Re3ScSi (Pnma, No. 62) by ML-r2SCAN => volume 16 Å³/atom
YLiCs2F6 (Imma, No. 74) by ML-r2SCAN => volume 18 Å³/atom